Task: estimate the ML-r²SCAN result for the (100) Ir2SiO7 surface (P222_1).
Answer: adsorption energy E_ads of N at the r2SCAN level 0.97 eV

Task: estimate the ML-BEEF-vdW, on RPBE's structures result for the (112) MoNi14Al surface (P4/mmm).
Answer: E_ads(H) from BEEF-vdW -0.60 eV

Task: estimate the ML-BEEF-vdW, on RPBE's structures result for the (112) surface of Co2HfGa (I4/mmm).
Answer: E_ads(O) from BEEF-vdW -1.45 eV

Q: What does ML-r²SCAN give for the (111) CaLaCo4As4 surface (P4/mmm)?
A: The adsorption energy E_ads of F at the r2SCAN level is -1.54 eV.

Q: What does ML-RPBE give for the (01-1) RuWO5 surface (P-1)?
A: The E_ads of COOH (RPBE) is -0.82 eV.

Task: estimate the ML-RPBE result for the (10-1) ScTi5N6 surface (C2/m).
Answer: DFT-RPBE adsorption energy E_ads of H 0.30 eV

Q: What does ML-RPBE give for the (101) surface of Ti5SeSb2 (I4/mcm)?
A: The DFT-RPBE adsorption energy E_ads of H is -1.13 eV.

Q: What does ML-RPBE give for the (100) MgAl2SnN4 surface (I-4)?
A: The DFT-RPBE adsorption energy E_ads of O is -0.27 eV.

Task: estimate the ML model of the study of adsorption in HSE06 (starting from r²SCAN+rVV10's structures) result for the (212) La2FeRhTe6 surface (Pmn2_1).
Answer: ΔE_ads(COOH) at the HSE06 level -0.94 eV

Q: What does ML-r²SCAN give for the (0001) W2MnFe3 surface (R-3m)?
A: The ΔE_COOH* (r2SCAN) is -2.07 eV.

Task: estimate the ML-RPBE result for the (110) Rh2Be2In surface (I4/mmm).
Answer: E_ads of CO (RPBE) -1.50 eV

Q: What does an ML model of the study of adsorption in HSE06 (starting from r²SCAN's structures) give for the (100) surface of LiGa2Mo3O12 (P-1)?
A: The ΔE_ads(OH) at the HSE06 level is 0.53 eV.

Q: What does ML-RPBE give for the (110) LaAg4In8 surface (I4/mmm)?
A: The E_ads of CO (RPBE) is -0.36 eV.

Task: estimate the ML model of the study of adsorption in HSE06 (starting from r²SCAN's structures) result for the (110) surface of Au6AlSi (P-1).
Answer: ΔE_ads(HCOO) at the HSE06 level -1.50 eV

Task: estimate the ML-RPBE result for the (010) Hf3C2N surface (Cm).
Answer: DFT-RPBE adsorption energy E_ads of H -0.26 eV

Task: estimate the ML-RPBE result for the (201) Ca3Zn3Ga surface (C2/m).
Answer: DFT-RPBE adsorption energy E_ads of H -0.34 eV

Task: estimate the ML-r²SCAN result for the (011) TaCrBe surface (Imma).
Answer: ΔE_NH3* (r2SCAN) -1.37 eV

Task: estimate the ML-BEEF-vdW, on RPBE's structures result for the (110) surface of Zn3CoSe4 (Pmc21).
Answer: E_ads(H) from BEEF-vdW 1.24 eV

Task: estimate the ML-r²SCAN result for the (0001) Hf3Nb2Ge3 surface (P6_3/mcm).
Answer: adsorption energy E_ads of O at the r2SCAN level -3.30 eV

Task: estimate the ML-RPBE result for the (0001) Ti2Zn9Te6MoAs8 surface (R-3m).
Answer: DFT-RPBE adsorption energy E_ads of N 1.02 eV

Q: What does ML-RPBE give for the (010) Zn3Ni3MoPt7 surface (Cm)?
A: The DFT-RPBE adsorption energy E_ads of N is 0.08 eV.

Q: What does ML-RPBE give for the (001) HgSb10O10Se6 surface (C2/c)?
A: The DFT-RPBE adsorption energy E_ads of N is 2.23 eV.

Task: estimate the ML model of the study of adsorption in HSE06 (starting from r²SCAN's structures) result for the (010) YScZn surface (Pnma).
Answer: ΔE_ads(CO) at the HSE06 level -2.95 eV

Task: estimate the ML-r²SCAN result for the (100) ZrSNi surface (Cmcm).
Answer: adsorption energy E_ads of O at the r2SCAN level -1.50 eV